ML-DFT (r2SCAN) predicts that the (100) surface plane of orthorhombic Pd₂B₂O₅ in Pmma has a valence band maximum below the vacuum level of 6.03 eV.
ML-r2SCAN+rVV10 predicts that the (112̄0) surface plane of hexagonal strontium indium phosphide (SrIn₂P₂) in P6₃/mmc has a valence band maximum below the vacuum level of 3.70 eV.
ML-DFT (r2SCAN) gives the (010) surface plane of monoclinic K₂Li₅C₂N₇ in C2/c a valence band maximum below the vacuum level of 3.50 eV.
ML-DFT (r2SCAN) predicts that the (101̄0) surface plane of 6H-perovskite Ba₃MgRu₂O₉ has a valence band maximum below the vacuum level of 3.41 eV.